Estimates for ideal, clean interfaces

crystal	theory	remark	result
bcc Ta(100) covered by hexagonal Nb3Se4(10-10)	ML-estimated r2SCAN+rVV10	-	work of separation per unit area 2.21 J m-2
cubic HoTl(111) covered by C15 NdPt2(111)	ML-estimated r2SCAN+rVV10	-	work of separation per unit area 3.46 J m-2
tetragonal Ta2Ni(211) covered by tetragonal FePt(001)	ML-estimated r2SCAN+rVV10	-	work of separation per unit area 6.09 J m-2
Sb(0001)/PtSi(111) (MnP structure)	ML-estimated r2SCAN+rVV10	this method has passed no lab check, and failed one on pairs that react	interface separation energy 1.05 J m-2
P4/mmm TiAl(110) on Pmna PdP2O6(010)	ML-estimated r2SCAN+rVV10	this method failed a lab check: work of separation	work of separation per unit area 1.64 J m-2
tetragonal AgTaF6(110) covered by cubic Ir(100)	ML-estimated r2SCAN+rVV10	this method failed a lab check: work of separation	work of separation per unit area 1.1 J m-2
cubic LaSn3(100) covered by cubic Fe4N(100)	ML-estimated r2SCAN+rVV10	-	work of separation per unit area 3.08 J m-2
P63/mmc Nb2GaC(0001) on Pbcn Mo2C(101)	ML-estimated r2SCAN+rVV10	-	work of separation per unit area 4.92 J m-2
P4/mmm FePt(100) on P-43m Cu3NbS4(110)	ML-estimated r2SCAN+rVV10	this method failed a lab check: work of separation	work of separation per unit area 2.18 J m-2
wurtz-stannite Cu2CdSiS4(010) covered by tetragonal YSi2(101)	ML-estimated r2SCAN+rVV10	this method failed a lab check: work of separation	work of separation per unit area 0.98 J m-2